Estimates for ideal, clean interfaces

Crystal & Theory & Remark & Work of separation [J/m²] \\
\hline
Pt2Si3(10-10) (P63/mmc)/Mg(0001) (P63/mmc) & estimated r2SCAN+rVV10 & - & 1.82 \\
Pnnm OsP2(101) on Im-3 IrP3(100) & estimated r2SCAN+rVV10 & - & 2.49 \\
P4/mmm MnPt(001) on Im-3m Li(110) & estimated r2SCAN+rVV10 & - & 2.83 \\
Pt2Si(112) (I4/mmm)/MgMoO4(110) (C2/m) & estimated r2SCAN+rVV10 & this method failed a lab check: work of separation & 0.44 \\